compound, space group, system, functional, remark, result
Se₁₂H₈Sr₂Ga₆U, "Cc, No. 9", -, ML-r2SCAN+rVV10, -, bulk elastic modulus 29 GPa
non-crystalline Ta₀.₄₈Si₀.₂₃Ti₀.₂₁Y₀.₀₈O₂.₂, -, -, an ML model of a learned potential, -, mass density 5.2 g/cm³
Be8GeTe10, P2221, -, ML-r2SCAN+rVV10, -, formation energy -0.4 eV atom⁻¹
CaFe2O(BO3)2, R32, "(01-12) surface, from the bulk band edges", ML-HSE06, -, VBM depth below vacuum 8.2 eV
BiNaTe₂, "Fdd2, No. 43", -, ML-r2SCAN+rVV10, -, formation energy -0.6 eV atom⁻¹
HfGa₂Br₆, "P3̄1m, No. 162", -, ML-r2SCAN and r2SCAN+rVV10, -, ε_inf 4.4
Mn₃CsSc₂, "C2/m, No. 12", -, ML-r²SCAN, -, formation energy 0.1 eV atom⁻¹
CaPtLu, "F4̄3m, No. 216", (1 1 0) surface plane, ML-LDA, -, work function φ 3.1 eV
non-crystalline Au₃₆B₅₃Co₁₁, -, -, ML-r²SCAN, a learned potential made the glass, mass density 11.8 g/cm³
non-crystalline Ge₂₉Se₅₉Te₁₂, -, -, ML-r2SCAN with HSE06's shift, a learned potential made the glass; this method failed a lab check, predicted optical band gap (Tauc) 1.4 eV
Li₆Rb₅K₅Cs₄S₁₀, "P1̄, No. 2", -, ML-HSE06, -, predicted bandgap 3.3 eV
AlY₂Si₂, "Immm, No. 71", (1 0 0) surface plane, ML-r²SCAN, -, work function φ 3.9 eV
non-crystalline Sn₀.₄₅Zn₀.₃In₀.₂₅O₁.₅₇₅, -, -, ML-r2SCAN+rVV10, a learned potential made the glass, Young's modulus 115 GPa
Cu₅Pd₆Mg, "Immm, No. 71", -, ML-r2SCAN+rVV10, -, elastic shear modulus 56 GPa
Na4Rh2As4H, P4/mnc, -, ML-r2SCAN+rVV10, -, elastic shear modulus 33 GPa
monolayer WSi₂N₄ in contact with In (101), -, -, ML-r2SCAN+rVV10, -, unrelaxed work of adhesion 0.3 J/m^2